Surrogate-model predictions

tetragonal Sr₂ZnN₂(110)/hexagonal manganese telluride (101̄0) interface by ML-estimated r2SCAN+rVV10 -> ideal work of separation 0.55 J m⁻²
Fd-3m LaPt2(110) on Pm-3m KMgH3(110) by ML-estimated r2SCAN+rVV10 (remark: this method failed a lab check: work of separation) -> ideal work of separation 1.63 J m⁻²
P4/mmm CuAu(101) on Fd-3m HfW2(111) by ML-estimated r2SCAN+rVV10 -> ideal work of separation 4.02 J m⁻²
P63/mmc Co(0001) on Pnma GaO2H(100) by ML-estimated r2SCAN+rVV10 (remark: this method failed a lab check: work of separation) -> ideal work of separation 0.81 J m⁻²
cubic Cu₃Au(111)/tetragonal NbPd₃(101) interface by ML-estimated r2SCAN+rVV10 -> ideal work of separation 3.55 J m⁻²
tetragonal Ba₄As₂O(110)/α-SrBr₂(110) interface by ML-estimated r2SCAN+rVV10 -> ideal work of separation 0.65 J m⁻²
matlockite-type barium hydride chloride (001)/cubic boron arsenide (110) interface by ML-estimated r2SCAN+rVV10 -> ideal work of separation 0.25 J m⁻²
Cu(111) on CaF2(110) (fluorite structure) by ML-estimated r2SCAN+rVV10 (remark: this method failed a lab check: a work of adhesion's change between two substrates) -> ideal work of separation 0.52 J m⁻²
hexagonal Ti₂GaC(0001)/trigonal SrMg₂N₂(0001) interface by ML-estimated r2SCAN+rVV10 (remark: this method failed a lab check: work of separation) -> ideal work of separation 1.42 J m⁻²
body-centered cubic tungsten(111)/monoclinic CaGa₄O₇(201̄) interface by ML-estimated r2SCAN+rVV10 (remark: this method failed a lab check: work of separation) -> ideal work of separation 2.78 J m⁻²
CsCl-type HoRh(111)/C54 RuAl₂(101) interface by ML-estimated r2SCAN+rVV10 (remark: this method failed a lab check: work of separation) -> ideal work of separation 3.47 J m⁻²
Im-3 IrP3(100) on Fm-3m CaS(100) by ML-estimated r2SCAN+rVV10 -> ideal work of separation 0.52 J m⁻²
B2 HoHg(111)/cubic TiIr₃(100) interface by ML-estimated r2SCAN+rVV10 -> ideal work of separation 3.98 J m⁻²
P6/mmm ZrB2(0001) on Fm-3m ZrO2(111) by ML-estimated r2SCAN+rVV10 (remark: this method failed a lab check: work of separation) -> ideal work of separation 2.26 J m⁻²
C2/m CuNbO3(110) on Pa-3 RuTe2(100) by ML-estimated r2SCAN+rVV10 -> ideal work of separation 0.93 J m⁻²
B1 thorium monoselenide (100)/orthorhombic lanthanum yttrium oxide (001) interface by ML-estimated r2SCAN+rVV10 (remark: this method failed a lab check: work of separation) -> ideal work of separation 1.18 J m⁻²
Fdd2 Y3Ge5(001) on Pm-3m SrMg(100) by ML-estimated r2SCAN+rVV10 -> ideal work of separation 1.9 J m⁻²
tetragonal Hf₂Ge(101)/hexagonal nickel antimonide (101̄0) interface by ML-estimated r2SCAN+rVV10 -> ideal work of separation 2.55 J m⁻²
interface between antimony(0001) and Al-terminated Ta₂AlC(0001) (211 MAX type) by ML-estimated r2SCAN+rVV10 (remark: this method has passed no lab check, and failed one on pairs that react) -> ideal work of separation 1.09 J m⁻²
Pm-3m BaMoO3(100) on R-3 La4Ti3O12(0001) by ML-estimated r2SCAN+rVV10 (remark: this method failed a lab check: work of separation) -> ideal work of separation 1.61 J m⁻²
tetragonal MnPd(110)/Mn5Si3-type pentatitanium trisilicide (101̄1) interface by ML-estimated r2SCAN+rVV10 -> ideal work of separation 3.4 J m⁻²
fcc copper(100)/pyrochlore bismuth ruthenate (100) interface by ML-estimated r2SCAN+rVV10 -> ideal work of separation 1.61 J m⁻²
rhombohedral ZnPtF₆(011̄2)/orthorhombic TcP₃(100) interface by ML-estimated r2SCAN+rVV10 -> ideal work of separation 0.87 J m⁻²
monoclinic titanium monoxide (201̄)/NaCl-type potassium hydride (100) interface by ML-estimated r2SCAN+rVV10 (remark: this method failed a lab check: work of separation) -> ideal work of separation 1.01 J m⁻²